Estimated by a model fitted to DFT

3C-SiC, Co_C-Ge_Si pair
functional: ML-HSE06
complex binding energy, Co_C(-1) + Ge_Si(0) → Co_C–Ge_Si(-1): 0.03 eV

HfO2 in Pca21, Be on Hf's site next to W on Hf's site
functional: ML-estimated HSE06
reaction energy gain for Be_Hf(-2) + W_Hf(0) → Be_Hf–W_Hf(-2): 0.19 eV

tetragonal SrTiO3, Lu_Sr-Sn_Sr complex
functional: estimated HSE06
association energy for Lu_Sr(+1) + Sn_Sr(+2) → Lu_Sr–Sn_Sr(+3): -0.05 eV

bulk 2H-WS2, diffusing La interstitials carrying total charge +1
functional: ML-predicted r2SCAN
diffusion barrier: 1.63 eV

α-Al2O3 in R-3c, 1NN complex of the As_Al substitutional defect with a single Cl interstitial
functional: estimated HSE06
remark: shallow levels aren't counted
transition level above valence band (+2/+1): 2.89 eV

β-Si3N4, Br on N's site next to Sc on Si's site
functional: ML-HSE06
complex binding energy for total charge -1: 0.5 eV

zincite (ZnO), F interstitial with Sc at a site normally held by Zn as its nearest neighbour
functional: ML-estimated HSE06
binding energy of the neutral pair: 2.84 eV

hexagonal BN, Fe on B's site next to P on B's site
functional: ML-predicted HSE06
remark: shallow levels aren't counted
E(+2/+1) − E_VBM: 1.4 eV